FeTaNb2Te10 (Pm)
functional: ML-r2SCAN+rVV10
transport spin polarization Pt: 6 %

MgVCa6 (P4/mmm)
functional: ML-DFT (r2SCAN)
transport spin polarization Pt: -8 %